Properties predicted by machine learning for known or invented materials.

With ML-DFT-r2SCAN, we obtain for a neutral vacant Bi site (Vac_{Bi}) in In₄Bi₂Cr₅ [P4/mmm] (Bi-rich) a defect formation energy of 0.99 eV.
With ML-DFT-r2SCAN, we obtain for a (010) slab of PbSiO₄ [P2₁/c] a surface energy of 0.85 J/m².
Calculations on Sn₃PbO₈ [P-3] (at 300 K) with ML-DFT-r2SCAN yield an isotopically pure lattice thermal conductivity of 14.9 W/(m K).
Calculations on the H interstitial (Hᵢ) in Si [P6₃/mmc] (in the growth that favours it most) with ML-r²SCAN with HSE06 band edges (remark: further charges may be stable) yield a formation energy with Fermi level in mid gap of 2.26 eV.
With ML-DFT-r2SCAN, we obtain for a (10-3) slab of BeMg₉O₈F₄ [P2₁] an ionization potential of 5.26 eV.
With ML-HSE06 with spin-orbit coupling where it matters, we obtain for ZnBeGeTiN4 [Pmc21] a mean electron mass of 1.18 electron masses.
Calculations on amorphous Se₃₆S₆₄ with ML-DFT-r2SCAN (remark: a learned potential made the glass) yield a static dielectric constant of 5.65.
With ML-r²SCAN with HSE06 band edges, we obtain for Ni5Ga3 on O-terminated diamond(001) (remark: this method failed a lab check) an electron barrier of 3.26 eV.
Calculations on a (001) slab of Ga₅Ni [I4/mcm] with an ML model of the study of adsorption in HSE06 (starting from r²SCAN's structures) yield an adsorption energy of N by HSE06 of 0.63 eV.
With ML-r²SCAN+rVV10, we obtain for amorphous Sb₅₇Te₁₂Se₃₁ (remark: a learned potential made the glass) a density of 5.72 g/cm³.
With ML-DFT-r2SCAN, we obtain for YHf4N4 [I4/m] a plasma frequency of 4.18 eV.
With ML-HSE06 + spin-orbit coupling, we obtain for the interface of In₀.₂₅Al₀.₇₅As₀.₂₅P₀.₇₅ with Zn₀.₄₃₇₅Cd₀.₅₆₂₅S (substrate: GaAs(001)) (remark: this method failed a lab check) an electron barrier from the first layer into the second of -0.42 eV.
Calculations on a neutral vacant O site (Vac_{O}) in Zr₂Ti₂Cu₃CaO₁₂ [Pn-3] (O-rich) with ML-DFT-r2SCAN yield a defect formation energy of 3.69 eV.
Calculations on a (100) slab of Al₄MgSr [F-43m] with ML-DFT-r2SCAN yield an adsorption energy of H by r2SCAN of -0.35 eV.
With ML-DFT-r2SCAN, we obtain for the Lu₅Si₃/BAs(001) interface an interface energy of 0.16 J/m².
With ML-DFT-r2SCAN, we obtain for InPbPt₂₄Ni₆ [P4/mmm] an energy of formation of -0.11 eV per atom.
With ML-DFT-r2SCAN, we obtain for NiMo₅Ti₆ [Cmmm] a shear modulus of 38.0 GPa.
Calculations on SrCu2P2 [I4/mmm] with ML-DFT-r2SCAN yield a shear modulus of 46.1 GPa.
Calculations on HfFe₂Ag₂O₆ [C2/m] with ML-DFT-r2SCAN (remark: without LO-TO splitting) yield a top optical phonon of 662 cm⁻¹.
With ML-r²SCAN+U, we obtain for MoSc₃O₇ [P2₁2₁2₁] (at 300 K) an isotopically pure lattice thermal conductivity of 2.87 W/(m K).
Calculations on Cu₁₃Co₈Zn₇MgO₂₃ [P-1] with ML-r²SCAN+U yield a predicted band gap of 1.10 eV.
Calculations on HfScAcBaO₆ [Pmc2₁] with ML-DFT-r2SCAN yield an electronic permittivity of 4.44.
With ML-DFT-r2SCAN, we obtain for largely disordered GaV/amorphous Al₂O₃ (remark: a learned potential made the glass) a unrelaxed work of separation of 1.17 J/m².
Calculations on InRb₃ [Fm-3m] with ML-r²SCAN+rVV10, quasi-harmonic to first order yield a mean linear thermal expansion at 300 K by r2SCAN of 36.8 10⁻⁶/K.
With ML-DFT-r2SCAN, we obtain for Sb₅Ag₄Ga [P4/mmm] a bulk modulus of 68 GPa.
Calculations on amorphous 36.6Al₂O₃·50.7ZrO₂·12.7La₂O₃ with ML-r²SCAN+rVV10 (remark: a learned potential made the glass) yield a formation energy of -3.49 eV/atom.
Calculations on Ba₂TePtS₂O₁₂ [P2₁] with ML-DFT-r2SCAN yield a mean electron mass of 6.2 electron masses.
Calculations on Pm replacing Sr (Pm_{Sr}) in SrSi₇P₁₀ [P1] with ML-DFT-HSE06 (remark: further charges may be stable; 4f levels left out) yield a transition level above valence band (+1/0) of 1.27 eV.
Calculations on a cubic LiBr(100)/ferroelectric orthorhombic ZrO₂(210) stack with ML-r²SCAN+rVV10 with HSE06 band edges yield a valence offset (film less substrate) of 0.78 eV.
With ML-DFT-r2SCAN, we obtain for GaFeAuAgO₄ [P2₁/m] an electronic permittivity by r2SCAN of 7.78.
Calculations on the Al(Tl) alloy at 850 K with ML-DFT-r2SCAN yield a free energy of segregation to grain boundaries of -0.74 eV.
Calculations on the (311) surface of Ni2RhSe6 [Cmmm] with ML-r²SCAN+rVV10 yield a work function of 5.32 eV.